| compound | symmetry | functional | hole mass [m_e] |
|---|---|---|---|
| HgPdSeS$_{2}$ | R3, #146 | ML-r2SCAN+rVV10 | 0.82 |
| Si3H10F10O | P-1 | ML-r2SCAN+rVV10 | 6.6 |
| K$_{3}$(TeO$_{3}$)I | P3, #143 | ML-DFT (r2SCAN) | 9.9 |
| SrGe$_{3}$Se$_{4}$ | Pm, #6 | ML-r2SCAN+rVV10 | 0.48 |
| Hf$_{14}$ZrMoO$_{32}$ | P1, #1 | ML-r2SCAN+rVV10 | 14.7 |
| Ag$_{2}$CdGeS$_{4}$ | I$\bar{4}$, #82 | ML-r2SCAN+rVV10 | 1.12 |
| LaLiNiF$_{6}$ | P$\bar{3}$1c, #163 | ML-r2SCAN+U | 21.7 |
| Ca2RuCl6 | C2/m | ML-r2SCAN+rVV10 | 8.8 |
| RbAgHfSe3 | P21/m | ML-r2SCAN+rVV10 | 0.75 |
| Ca3Ga16SnS28 | Amm2 | ML-DFT (r2SCAN) | 5.0 |
| Ba2Sn9Te2S10 | P-1 | ML-DFT (r2SCAN) | 0.61 |
| La$_{3}$CuTcPb$_{2}$O$_{9}$ | Pmma, #51 | ML-DFT (r2SCAN) | 4.1 |
| LaBiO$_{2}$Se | Amm2, #38 | ML-DFT (r2SCAN) | 1.01 |
| NaGdCu$_{2}$F$_{8}$ | C2, #5 | ML-DFT (r2SCAN) | 19.3 |
| RaSc$_{2}$(SeO$_{3}$)$_{4}$ | P3m1, #156 | ML-DFT (r2SCAN) | 4.6 |
| Y2ZrCdTe6 | Pc | ML-r2SCAN+rVV10 | 0.48 |